# Neural-network predictions for possibly hypothetical materials

crystal, space group, case, functional, remark, formation energy with Fermi level in mid gap [eV]
Tl3BS3, P21/m, "S vacancy, in the growth that favours it most", ML-r²SCAN+rVV10 with HSE06 band edges, further charges may be stable, 1.81